Machine-learning estimates, not calculations

According to surrogate r2SCAN+rVV10, the LaZn5(11-21)/SrSn(010) interface has an interfacial work of separation of 1.37 J m-2.